- NaNd(SO4)2 [P-1]: ML-r2SCAN meta-GGA stiffness coefficient c66 30.0 GPa
- Zn4MnSe5 (zinc manganese selenide) [Cm]: ML-r²SCAN+rVV10 and r²SCAN stiffness coefficient c66 21.0 GPa
- intermetallic BaCo2 [I41/amd]: ML-r2SCAN meta-GGA stiffness coefficient c66 19.9 GPa
- NH4VBP2O8(OH) [P21/c]: ML-r²SCAN+U stiffness coefficient c66 36.8 GPa
- SrNiIrGe2 [I-4m2]: ML-r2SCAN meta-GGA stiffness coefficient c66 43.5 GPa
- Ti2Pt9In [P4/mmm]: ML-r2SCAN meta-GGA stiffness coefficient c66 120.7 GPa
- intermetallic SrCu8Ni4 [I4/m]: ML-r2SCAN meta-GGA stiffness coefficient c66 43.4 GPa
- La3SeCl2F5 [I-42m]: ML-r2SCAN meta-GGA stiffness coefficient c66 35.1 GPa
- F14H30P8O4Pt [P-1]: ML-r²SCAN+rVV10 stiffness coefficient c66 5.5 GPa
- Y5Ga4S (yttrium gallium sulfide) [I4/m]: ML-r²SCAN+rVV10 stiffness coefficient c66 49.1 GPa
- intermetallic LaPdIn2 [Cmcm]: ML-r2SCAN meta-GGA stiffness coefficient c66 17.0 GPa
- intermetallic Ca3ZnAg4 [P4/mmm]: ML-r2SCAN meta-GGA stiffness coefficient c66 21.7 GPa